{"formula": "amorphous zinc gallium aluminum oxide (Ga/(Zn+Ga+Al) = 0.32, Al/(Zn+Ga+Al) = 0.15)", "xc": "ML-r2SCAN+rVV10", "remark": "a learned potential made the glass", "density [g/cm³]": 5.0}